# Machine-learning estimates (not first-principles results)

We ran ML-r2SCAN on LiGaGeSiN4 (Pc) and found that its m_e* is 0.34 m0.

When the thallium(0001)–bismuth oxide (010) (bismite type) interface is calculated with ML-r2SCAN+rVV10 with HSE06 band edges, the n-type barrier height is 1.01 eV.

When I4/mmm Ba2ZnN2(101) on R-3m KDyS2(0001) is calculated with ML-r2SCAN+rVV10 with HSE06 band edges (remark: 4f levels left out), the VBM of Ba2ZnN2 relative to KDyS2 is 1.80 eV.

When amorphous Te0.43Sb0.32Ge0.17Si0.08 is calculated with an ML model of a learned potential, the ρ is 5.47 g cm⁻³.

When Pt at infinite dilution in tin (I4_1/amd) is calculated with ML-r2SCAN, the dissolution energy from the elemental solute is -0.53 eV.

We ran ML-r2SCAN, from the Fermi surface on TiTaN2 (P4/mmm) and found that its average plasma frequency is 9.51 eV.

We ran ML-r2SCAN on a Be3Y gate on amorphous hafnium oxide (remark: a learned potential made the glass; this method failed a lab check) and found that its EWF is 3.32 eV.

When a (112)-oriented surface of BeZr3C2N2 (P-4m2) is calculated with ML-r2SCAN, the surface energy is 1.70 J m⁻².